Estimates for ideal, clean interfaces

Compound & Functional & Remark & W_sep [J/m^2] \\
\hline
I41/amd Sn(110) on Fddd RuGa2(001) & ML-estimated r2SCAN+rVV10 & this method failed a lab check: work of separation & 2.1 \\
fcc palladium(100) with a monoclinic Pt3Si(110) overlayer & ML-estimated r2SCAN+rVV10 & - & 3.61 \\
Pnma YCuS2(001) on R-3m RbErO2(10-14) & ML-estimated r2SCAN+rVV10 & - & 0.68 \\
P-3m1 TiTe2(0001) on Pm-3m LaZn(110) & ML-estimated r2SCAN+rVV10 & - & 1.39 \\
cubic lanthanum phosphide (100) with a cubic scandium antimonide (100) overlayer & ML-estimated r2SCAN+rVV10 & this method failed a lab check: work of separation & 1.55 \\
cubic magnesium selenide (100) with an antiperovskite Ti3InN(100) overlayer & ML-estimated r2SCAN+rVV10 & this method failed a lab check: work of separation & 1.12 \\
tin(100)/palladium silicide (0001) & ML-estimated r2SCAN+rVV10 & this method has passed no lab check, and failed one on pairs that react & 2.01 \\
orthorhombic dicobalt silicide (100) with a C49 zirconium disilicide (010) overlayer & ML-estimated r2SCAN+rVV10 & - & 5.74 \\